# Output of a DFT surrogate (not first-principles results)

KN3(112) (I4/mcm) on top of BaZrO3(100) (Pm-3m); ML-r²SCAN+rVV10 with HSE06 band edges; conduction band offset (KN3 relative to BaZrO3) 0.90 eV
I4/mmm K2MgH4(001) on P63mc CuI(10-10); ML-r²SCAN+rVV10 with HSE06 band edges; conduction band offset (K2MgH4 relative to CuI) 1.42 eV
LiF(100) (Fm-3m) on top of Th2N2Te(103) (I4/mmm); ML-r²SCAN+rVV10 with HSE06 band edges; conduction band offset (LiF relative to Th2N2Te) 3.89 eV
Pbcm PbO(100) on F-43m InAs(110), fit 2; ML-r²SCAN+rVV10 with HSE06 band edges; conduction band offset (PbO relative to InAs) 2.03 eV